A fitted model's guesses for known or invented materials (not simulated directly).

BaAuPt2Sn2 (space group P-3m1) was studied in ML-r²SCAN, where its lowest plasmon excitation energy equals 12 eV. LiLaSiS4 (space group P21) was studied in ML-r2SCAN+rVV10 shifted to the HSE06 gap, where its birefringence at 589 nm equals 0.06.